# Output of a DFT surrogate for materials that may not exist

[ML-HSE06 with spin–orbit coupling] GaSb0.625As0.375/In0.25Ga0.75As0.25Sb0.75 interface, (001) orientation, at the in-plane lattice constant of In0.125Ga0.875Sb (remark: this method failed a lab check): VBM of GaAs0.375Sb0.625 relative to In0.25Ga0.75As0.25Sb0.75 = 0.04 eV
[ML-r²SCAN] ScPd3B [Pnma, orthorhombic]: G-modulus = 48.4 GPa